Machine-learning estimates, not calculations

| crystal | method | interfacial work of separation [J/m2] |
|---|---|---|
| cubic MgCu2(111)/orthorhombic NiGe(011) interface | estimated r2SCAN+rVV10 | 2.57 |